Estimated by a model fitted to DFT

Crystal & Symmetry & Case & Method & Remark & Result \\
\hline
monoclinic hafnium(IV) oxide & - & pair made of hafnium-site lanthanum and a nickel interstitial defect & ML-predicted HSE06 & - & binding energy E$_{b}$ (La$_{Hf}^{-1}$ + Ni$_{i}^{-1}$ ⇌ (La$_{Hf}$-Ni$_{i}$)$^{-2}$, positive means attraction) 0.21 eV \\
theta-aluminum(III) oxide & - & pair made of aluminum-site gallium and aluminum-site indium & estimated HSE06 & - & binding energy E$_{b}$ (Ga$_{Al}^{0}$ + In$_{Al}^{+1}$ ⇌ (Ga$_{Al}$-In$_{Al}$)$^{+1}$, positive means attraction) 0.01 eV \\
quartz (silicon(IV) oxide) & P3$_{2}$21 & pair made of silicon-site boron and silicon-site scandium & ML-predicted HSE06 & shallow levels aren't counted & trap level E$_{t}$ − E$_{v}$ (0/-1) 1.93 eV \\
4H-SiC & P63mc & Se on C's site next to a vacancy of Si & ML-HSE06 & shallow levels aren't counted & trap level E$_{t}$ − E$_{v}$ (+1/0) 1.28 eV \\
beta-Ga2O3 & C2/m & Nb on Ga's site next to interstitial Li & ML-HSE06 & - & binding energy E$_{b}$ (Nb$_{Ga}^{+2}$ + Li$_{i}^{+1}$ ⇌ (Nb$_{Ga}$-Li$_{i}$)$^{+3}$, positive means attraction) -0.66 eV \\